Machine-learning estimates, not calculations

ML-HSE06 predicts that the Sc_Hf-Ta_Hf complex in o-HfO2 in Pca21 (remark: shallow levels aren't counted) has a thermodynamic charge transition level (-4/-5) from the valence band of 5.68 eV.